CuRh3 intermetallic [Pm-3m], neutral Vac_{Cu} defect, Cu-rich limit | ML-DFT (r2SCAN) | change of net moment: 0.00 μB
Sc2WB6 [P6/mmm], neutral B vacancy, B-rich | ML-DFT (r2SCAN) | change of net moment: -0.01 μB
RbBaFeO4 (rubidium barium iron oxide) [C2], neutral Vac_{Ba} defect, Ba-rich limit | ML-r2SCAN+U | change of net moment: -0.67 μB
Ni20AlB14 (nickel aluminum boride) [Fm-3m], neutral Vac_{B} defect, B-rich limit | ML-DFT (r2SCAN) | change of net moment: -0.01 μB
HgTa2O6 (mercury tantalum oxide) [Pbcn], neutral Vac_{Ta} defect, Ta-rich limit | ML-DFT (r2SCAN) | change of net moment: 1.16 μB
Ca5MgRuO8 (calcium magnesium ruthenium oxide) [P4122], neutral Vac_{Ca} defect, Ca-rich limit | ML-DFT (r2SCAN) | change of net moment: 1.42 μB
BeIrO3 [Pnma], neutral O vacancy, O-rich | ML-DFT (r2SCAN) | change of net moment: 0.02 μB
LaHfN2 [P4/mmm], neutral La vacancy, La-rich | ML-DFT (r2SCAN) | change of net moment: -0.02 μB
K2WBr4F2 [C2/m], neutral F vacancy, F-rich | ML-r2SCAN+U | change of net moment: 0.98 μB
IrSi (iridium silicide) [Pm-3m], neutral Vac_{Ir} defect, Ir-rich limit | ML-DFT (r2SCAN) | change of net moment: -0.06 μB
Cr2GeO4 [Fddd], neutral Vac_{Ge} defect, Ge-rich limit | ML-r2SCAN+U | change of net moment: 0.01 μB
Mn16V4NiPt3O32 [R3m], neutral Va_{V} defect, V-rich limit | ML-DFT (r2SCAN) | change of net moment: -0.28 μB
Sc3Pt2Ga9 [Immm], neutral Sc vacancy, Sc-rich | ML-DFT (r2SCAN) | change of net moment: 0.01 μB
Cs16W7O29 (cesium tungsten oxide) [P1], neutral Vac_{O} defect, O-rich limit | ML-DFT (r2SCAN) | change of net moment: 0.00 μB
BaMgF4 (barium magnesium fluoride) [Cmc21], neutral Vac_{Ba} defect, Ba-rich limit | ML-r2SCAN+U | change of net moment: 1.76 μB
MgGeAs2 [I-42d], neutral Vac_{Mg} defect, Mg-rich limit | ML-r2SCAN+rVV10 | change of net moment: 0.01 μB
AcBiO4 (actinium bismuth oxide) [C2/c], neutral Vac_{Ac} defect, Ac-rich limit | ML-DFT (r2SCAN) | change of net moment: 1.03 μB
YSc3O (yttrium scandium oxide) [P21/c], neutral Vac_{Sc} defect, Sc-rich limit | ML-DFT (r2SCAN) | change of net moment: 0.80 μB
Mn3Sn intermetallic [Pm-3n], neutral Vac_{Mn} defect, Mn-rich limit | ML-DFT (r2SCAN) | change of net moment: 3.62 μB
Ca2TiS4 (calcium titanium sulfide) [Pnma], neutral Vac_{Ti} defect, Ti-rich limit | ML-DFT (r2SCAN) | change of net moment: -0.02 μB
CaMoTeO6 [P21212], neutral Ca vacancy, Ca-rich | ML-r2SCAN+rVV10 | change of net moment: 1.09 μB
ThO(CO3) [Amm2], neutral O vacancy, O-rich | ML-DFT (r2SCAN) | change of net moment: 0.00 μB
ordered CdSn0.5Si0.5P2 [I-4], neutral Vac_{Cd} defect, Cd-rich limit | ML-DFT (r2SCAN) | change of net moment: 0.00 μB
AlMoO3 (aluminum molybdenum oxide) [P21/m], neutral Vac_{O} defect, O-rich limit | ML-r2SCAN+U | change of net moment: 0.01 μB
SrMnF4 (strontium manganese fluoride) [Cmc21], neutral Vac_{Mn} defect, Mn-rich limit | ML-r2SCAN+U | change of net moment: 3.15 μB
LuGaSeO6 [P312], neutral Vac_{O} defect, O-rich limit | ML-DFT (r2SCAN) | change of net moment: 0.00 μB
HgCd2S3 (mercury cadmium sulfide) [Fdd2], neutral Vac_{S} defect, S-rich limit | ML-DFT (r2SCAN) | change of net moment: 0.00 μB
Sc8IrAu2 intermetallic [C2/m], neutral Vac_{Sc} defect, Sc-rich limit | ML-DFT (r2SCAN) | change of net moment: 0.82 μB
TiRuSb (titanium ruthenium antimonide) [P-62m], neutral Vac_{Ru} defect, Ru-rich limit | ML-DFT (r2SCAN) | change of net moment: 0.01 μB
MgSiO3 [Pnma], neutral O vacancy, O-rich | ML-DFT (r2SCAN) | change of net moment: 0.01 μB
LaNiSb (lanthanum nickel antimonide) [I41md], neutral Vac_{La} defect, La-rich limit | ML-DFT (r2SCAN) | change of net moment: -0.01 μB
FeRuO3 [Pnma], neutral O vacancy, O-rich | ML-DFT (r2SCAN) | change of net moment: 0.01 μB